La5Mg4Ga4 (space group I4/m) by ML-r²SCAN → plasma frequency 2.07 eV
amorphous Mg71Al23Ta6 oxide by an ML model of a learned potential → mass density 3.51 g/cm³
Ba3Al2Zn3Au6 (space group Cmmm) by ML-r²SCAN → plasma frequency 3.80 eV
Ti2Co3Si (space group P63/mmc), (0001) surface by ML-r²SCAN → r²SCAN ΔE<sub>ads</sub>(H) -0.80 eV
cubic Y<sub>2</sub>AgHg (space group #225) by ML-r²SCAN → plasma frequency 4.42 eV
monoclinic Sr<sub>2</sub>SnSiN<sub>4</sub> (space group #4) by ML-r²SCAN → E<sub>f</sub> -0.91 eV/atom
LaRu<sub>2</sub>(111)/iron platinum (101) junction by ML-r²SCAN+rVV10 (remark: this method failed a lab check) → interfacial work of separation 2.94 J m-2
gallium antimonide/In<sub>0.25</sub>Al<sub>0.75</sub>Sb heterostructure, pseudomorphic on ZnS<sub>0.0625</sub>Se<sub>0.9375</sub>(001) by ML-HSE06+SOC (remark: this method failed a lab check) → conduction band step from GaSb to In<sub>0.25</sub>Al<sub>0.75</sub>Sb -0.25 eV